Estimated by a model fitted to DFT

Crystal; Theory; Remark; Interfacial work of separation [J/m^2]
lanthanum tristannide (111) on cobalt aluminide (111); ML-r2SCAN+rVV10; -; 3.2
iron(110) on top of N-terminated molybdenum mononitride (11−20); ML-r2SCAN+rVV10; this method has passed no lab check, and failed one on pairs that react; 2.6
Nb3B4(001) on sodium(100); ML-r2SCAN+rVV10; -; 1.2
dizirconium silicide (101) on BaAg2(112); ML-r2SCAN+rVV10; -; 1.8
selenium(10-10) on niobium pentoxide (001); ML-r2SCAN+rVV10; -; 0.3
P42/mnm MnF2(100) on P212121 Ag2GeO3(011); ML-r2SCAN+rVV10; -; 0.7
ditungsten boride (001) on rubidium bromide (100); ML-r2SCAN+rVV10; this method failed a lab check: work of separation; 0.5
ruthenium dioxide (100) on Y3TaO7(100); ML-r2SCAN+rVV10; this method failed a lab check: work of separation; 1.1
Pnma Pt3Ge2(001) on Pm-3n Nb3Ge(111); ML-r2SCAN+rVV10; -; 3.6
P-4m2 CdZnTe2(112) [zincblende (110)] on Imma Zn2SnO4(010) [spinel (110)]; ML-r2SCAN+rVV10; -; 1.2
tetragonal lead titanate (100) on zirconium germanate (112); ML-r2SCAN+rVV10; -; 1.1
Ca2Ga2O5(010) on sodium fluoride (100); ML-r2SCAN+rVV10; -; 0.5
P63/mcm Sc5Ge3(0001) on Fm-3m NiSi2(111); ML-r2SCAN+rVV10; -; 2.8
manganese arsenide (10-10) on bismuth dioxide (001); ML-r2SCAN+rVV10; this method failed a lab check: work of separation; 1.5
P4/nmm Ta2Se(001) on P-1 HfZrO4(101) [baddeleyite (-101)]; ML-r2SCAN+rVV10; this method failed a lab check: work of separation; 0.5
praseodymium hexaboride (111) on LuRh2(111); ML-r2SCAN+rVV10; -; 3.3
cubic carbon(100) on barium hexafluorostannate (10-10); ML-r2SCAN+rVV10; -; 0.4
Cmmm Ta5B6(111) on Fm-3m ErAs(100); ML-r2SCAN+rVV10; -; 2.3
LaRh2(100) on copper tantalum selenide (100); ML-r2SCAN+rVV10; this method failed a lab check: work of separation; 1.9
Fmmm Cs2P3(001) on R-3c Ga2O3(10-11); ML-r2SCAN+rVV10; -; 0.7
diniobium carbide (201) on dimolybdenum nitride (001); ML-r2SCAN+rVV10; -; 4.5
Rh(001) on B-ended VB2(0001) (aluminium diboride structure); ML-r2SCAN+rVV10; this method has passed no lab check, and failed one on pairs that react; 5.3
palladium monotelluride (0001) on indium phosphide (111)B; ML-r2SCAN+rVV10; this method failed a lab check: work of separation; 1.9
Fm-3m Co2MnAl(110) on Pm-3m PbTiO3(100); ML-r2SCAN+rVV10; this method failed a lab check: work of separation; 2.1